Approximate values from a learned model (not simulated directly)

LaAlxIn1−xO3 (x = 0.25)/SrxPb1−xTiO3 (x = 0.5) interface grown on K0.5Ag0.5NbO3(001) / an ML model of a dielectric-dependent hybrid+SOC (remark: this method failed a lab check) / conduction band offset ΔEc (positive if lower in LaAl0.25In0.75O3) -2.05 eV
YInO3/SrHfxTi1−xO3 (x = 0.5) interface grown on BiScO3(001) / an ML model of a dielectric-dependent hybrid+SOC (remark: this method failed a lab check) / conduction band offset ΔEc (positive if lower in YInO3) -0.50 eV
β-Al0.25In0.5Ga1.25O3/β-AlxIn1−xGaO3 (x = 0.5) interface grown on β-Al0.25Ga1.75O3(001) / an ML model of a dielectric-dependent hybrid+SOC (remark: this method failed a lab check) / conduction band offset ΔEc (positive if lower in β-Al0.25In0.5Ga1.25O3) 0.16 eV
Ba0.5Pb0.5Zr0.5Hf0.5O3/BaZr0.75Hf0.25O3 on PbZr0.75Sn0.25O3(001) / an ML model of a dielectric-dependent hybrid+SOC (remark: this method failed a lab check) / conduction band offset ΔEc (positive if lower in Ba0.5Pb0.5Zr0.5Hf0.5O3) 0.17 eV